Approximate values from a learned model for known or invented materials

ML-r2SCAN meta-GGA predicts that trigonal Sc₁₅Fe₃P₁₀Pd (space group P3) has a single-crystal elastic constant C44 of 61.4 GPa.

ML-r2SCAN meta-GGA gives orthorhombic Lu₃Co₃Si₂ (space group Pmmm) a spin polarization P of the electric current of 25 %.

ML-r2SCAN meta-GGA gives cubic SmTh₃N₄ (space group Pm-3m) a V/N of 16.8 Å³ per atom.

ML-r2SCAN meta-GGA predicts that Zr3ZnIn2Ru6 (space group P4/mmm) has a N(E_F) of 0.602 per eV per atom.

ML-r²SCAN shifted to the HSE06 gap predicts that trigonal NaEuSiF₆ (space group P3m1) has a birefringence Δn at long wavelengths of 0.0073.

ML-r2SCAN meta-GGA predicts that orthorhombic Ni₃Zn₉Ga₂ (space group Immm) has a lowest Drude plasma frequency of 4.90 eV.

ML-HSE06 hybrid DFT predicts that monoclinic C₁₄H₁₆ClNO₂ (space group P2₁) has a predicted E_gap with SO coupling of 4.62 eV.

ML-r²SCAN+rVV10 gives monoclinic Ba₁₅Te₁₀As₈P₁₂ (space group C2/c) a Debye temperature from the mean phonon frequency of 271 K.